| crystal | space group | method | remark | maximum zone-center phonon frequency (no LO-TO splitting) [cm-1] |
|---|---|---|---|---|
| Sc2RaO4 | C2/c, no. 15 | ML-DFT-r2SCAN | without LO-TO splitting | 648 |